Estimates from a network trained on simulations for real and hypothetical materials (not calculations):

When melt-quenched amorphous Ag₀.₀₄Ge₀.₅₉Te₀.₃₇ is calculated with ML-r2SCAN+rVV10 (remark: a learned potential made the glass), the formation energy is 0.13 eV/atom.
We ran ML-r2SCAN meta-GGA on (HfO2)0.953(Ta2O5)0.047 glass (remark: a learned potential made the glass) and found that its static dielectric constant is 19.4.
When InGeN₃ (space group R-3) (temperature: 300) is calculated with ML-r2SCAN+rVV10, the mean lattice thermal conductivity with one isotope of each element at 300 K by the Boltzmann equation in r2SCAN is 21.4 W/(m K).
We ran ML-r2SCAN+U+rVV10 on the Ce₄PdO₉ (013) surface (space group Fmmm) and found that its ionization potential is 5.94 eV.